These calculated values have been blurred a little, so none is exact

quartz-type GeO2, one P atom in place of a host Ge atom next to a single Al atom replacing Ge | approximate HSE06 (remark: the host may rearrange around P_Ge(-1)) | pair binding energy for a Fermi level at the conduction band's bottom: 1.14 eV
wurtzite GaN, Cd on Ga's site next to Li on Ga's site | approximate HSE06 (remark: the host may rearrange around Cd_Ga–Li_Ga(+1)) | binding energy for Cd_Ga(0) + Li_Ga(+1) → Cd_Ga–Li_Ga(+1): 1.15 eV
silicon, Te on Si's site next to interstitial F | approximate HSE06 | binding energy (positive if they attract) (Te_Si(+1) + F_i(-1) → Te_Si–F_i(0)): 1.43 eV
ferroelectric orthorhombic HfO2, H_i defect paired with one C atom in place of a host O atom at nearest-neighbour distance | approximate HSE06 | binding energy for all-neutral constituents: 3.28 eV
2H-WS2 (P63/mmc), N_S substitution paired with a vacant W site | approximate HSE06 | binding energy with pair and constituents neutral: -0.07 eV
4H-SiC, P_C substitutional defect directly beside Ti substituting for Si | approximate HSE06 | neutral complex dissociation energy: 1.31 eV
β-Ga2O3, Be_Ga substitution paired with fluorine on the oxygen site | approximate HSE06 | association energy for Be_Ga(0) + F_O(+1) → Be_Ga–F_O(+1): 0.16 eV
BN (F-43m), nearest-neighbour pair of the V_N defect and the Be_B substitutional defect | approximate HSE06 (remark: Be_B–v_N(-2) has rearranged away from the named sites; v_N can rearrange into a lower defect) | fixed-charge binding energy (q = -2): 0.14 eV
alpha-quartz SiO2 (P3221), F at a site normally held by O directly beside substitutional Sn on the Si site | approximate HSE06 (remark: the host may rearrange around F_O–Sn_Si(-1)) | fixed-charge binding energy for F_O(-1) + Sn_Si(0) → F_O–Sn_Si(-1): 2.98 eV
zinc-blende AlAs, 1NN complex of one Be atom in place of a host Al atom with a vacancy left by a missing Al atom | approximate HSE06 (remark: the host may rearrange around Be_Al–v_Al(0); Be_Al–v_Al can rearrange into a lower defect; v_Al(+1) can rearrange into a lower defect; v_Al can rearrange into a lower defect) | stabilization energy of the pair in Be_Al(-1) + v_Al(+1) → Be_Al–v_Al(0): 0.91 eV
diamond-cubic Ge, nearest-neighbour pair of the P_Ge substitutional defect and Bi on the Ge sublattice | approximate HSE06 | neutral binding energy: 0.73 eV
bixbyite In2O3 (Ia-3), W_In substitutional defect paired with one H atom in an interstitial position at nearest-neighbour distance | approximate HSE06 | binding energy with pair and constituents neutral: -0.26 eV
α-Al2O3 (R-3c), nearest-neighbour configuration of Ti occupying one Al site and the C_O substitutional defect | approximate HSE06 (remark: C_O–Ti_Al(+7) may not be converged; the host may rearrange around C_O–Ti_Al(+7); C_O(+6) may not be converged) | binding energy (positive if they attract) (C_O(+6) + Ti_Al(+1) → C_O–Ti_Al(+7)): -2.58 eV
Hf0.5Zr0.5O2 in hafnia's polar orthorhombic form, with Hf and Zr in alternate (001) planes, Al atom occupying a Zr site next to F replacing an O atom | approximate HSE06 | complex binding energy with E_F at the conduction band's bottom: 0.16 eV
wurtzite AlN, Be on Al's site next to a vacancy of N | approximate HSE06 | neutral binding energy: 5.01 eV
InGaZnO4 (P2/m), complex of Sn occupying one In site and the In monovacancy at nearest-neighbour separation, an ordered alloy | approximate HSE06 (remark: the host may rearrange around v_In(0)) | binding energy for all-neutral constituents: 1.71 eV